Estimates for ideal, clean interfaces

| Formula | Method | Remark | Work of separation [J/m²] |
|---|---|---|---|
| I4/mcm Ta2B(001) on I4/mmm Sr3Ti2O7(001) | surrogate r2SCAN+rVV10 | this method failed a lab check: work of separation | 1.5 |